ML-r²SCAN predicts that Sc2MnRuGa4 (space group P-3m1) has a lowest bare plasma energy over all polarisations of 2.22 eV.

ML-r²SCAN gives tetragonal Ca2AuRh3Sn4 (space group P-4m2) a lowest bare plasma energy over all polarisations of 3.12 eV.

ML-r²SCAN predicts that tetragonal CrPd6Ge (space group P4/mmm) has a lowest bare plasma energy over all polarisations of 3.10 eV.

ML-r2SCAN+rVV10 gives monoclinic CaSc3Y2As6 (space group C2/m) a lowest bare plasma energy over all polarisations of 2.58 eV.

ML-r²SCAN predicts that Cr2IrAg (space group Immm) has a lowest bare plasma energy over all polarisations of 2.04 eV.

ML-r²SCAN predicts that hexagonal Zr4InGeC2 (space group P-6m2) has a lowest bare plasma energy over all polarisations of 2.51 eV.

ML-r²SCAN predicts that orthorhombic NbRu5 (space group Cmmm) has a lowest bare plasma energy over all polarisations of 5.35 eV.

ML-r²SCAN gives orthorhombic Pd4Cu7Ag (space group F222) a lowest bare plasma energy over all polarisations of 5.83 eV.

ML-r²SCAN predicts that rhombohedral CrPt2Al4 (space group R-3m) has a lowest bare plasma energy over all polarisations of 3.20 eV.

ML-r²SCAN gives tetragonal Ni4As (space group I4/m) a lowest bare plasma energy over all polarisations of 4.27 eV.

ML-r²SCAN predicts that rhombohedral SrFe2Pt (space group R-3m) has a lowest bare plasma energy over all polarisations of 1.35 eV.

ML-r²SCAN gives monoclinic La8Ir11Pd2Rh (space group Pc) a lowest bare plasma energy over all polarisations of 1.67 eV.

ML-r²SCAN gives TiCu2Si2 (space group I4/mmm) a lowest bare plasma energy over all polarisations of 2.60 eV.

ML-r²SCAN gives orthorhombic Zr2Ni3 (space group Fdd2) a lowest bare plasma energy over all polarisations of 2.13 eV.

ML-r²SCAN predicts that orthorhombic Sc6ZrIn5 (space group Immm) has a lowest bare plasma energy over all polarisations of 1.85 eV.

ML-r²SCAN gives monoclinic Au8IrAg2 (space group P21/c) a lowest bare plasma energy over all polarisations of 4.87 eV.

ML-r²SCAN predicts that Ca8C3O4N (space group R-3m) has a lowest bare plasma energy over all polarisations of 0.86 eV.

ML-r²SCAN gives monoclinic Ce4Ni7Pd (space group Cm) a lowest bare plasma energy over all polarisations of 1.40 eV.

ML-r²SCAN predicts that hexagonal HfTaIr6B8 (space group P-6) has a lowest bare plasma energy over all polarisations of 1.86 eV.

ML-r²SCAN predicts that tetragonal SrRhAu4Pd2 (space group P4/nmm) has a lowest bare plasma energy over all polarisations of 3.01 eV.

ML-r²SCAN predicts that hexagonal Mg4IrPdB2 (space group P-6m2) has a lowest bare plasma energy over all polarisations of 2.35 eV.

ML-r²SCAN gives tetragonal SrZn2SiGe (space group I4mm) a lowest bare plasma energy over all polarisations of 3.28 eV.

ML-r²SCAN gives hexagonal Ta2ZnCu2Mo4Rh9 (space group P-6m2) a lowest bare plasma energy over all polarisations of 3.34 eV.

ML-r²SCAN predicts that orthorhombic CuPd (space group Imma) has a lowest bare plasma energy over all polarisations of 5.64 eV.

ML-r²SCAN gives rhombohedral Hf5Ga2C3 (space group R-3m) a lowest bare plasma energy over all polarisations of 1.79 eV.

ML-r²SCAN predicts that tetragonal SbAg4In4 (space group I4mm) has a lowest bare plasma energy over all polarisations of 4.90 eV.

ML-r²SCAN gives tetragonal Mg9AgGe2 (space group P4/mmm) a lowest bare plasma energy over all polarisations of 5.09 eV.

ML-r²SCAN gives rhombohedral Gd6Sc2SiIr2Pd4 (space group R-3m) a lowest bare plasma energy over all polarisations of 2.28 eV.

ML-r2SCAN+rVV10 gives rhombohedral Ni2Se3 (space group R-3m) a lowest bare plasma energy over all polarisations of 2.52 eV.

ML-r²SCAN gives orthorhombic KAuTl4 (space group Pmma) a lowest bare plasma energy over all polarisations of 2.94 eV.

ML-r²SCAN predicts that tetragonal V2YAg5 (space group I4/mmm) has a lowest bare plasma energy over all polarisations of 2.82 eV.

ML-r²SCAN predicts that hexagonal BaAg6Sb4 (space group P-6) has a lowest bare plasma energy over all polarisations of 2.56 eV.